Estimates for ideal, clean interfaces

Crystal	Functional	Remark	Result
β′-TaRu(111)/antiperovskite Ti3InN(100)	surrogate r2SCAN+rVV10	-	separation work 4.1 J/m2
osmium(0001)–andalusite-type Al2SiO5(001) interface	surrogate r2SCAN+rVV10	this method failed a lab check: a work of adhesion's change between two substrates	ideal work of separation (W_sep) 1.23 J/m2
tetragonal tungsten trioxide (001)/rhombohedral KLaO2(10-14)	surrogate r2SCAN+rVV10	-	separation work 0.47 J/m2
rhombohedral bismuth ferrite (11-20)/cubic copper tantalum sulfide (110)	surrogate r2SCAN+rVV10	-	separation work 1.01 J/m2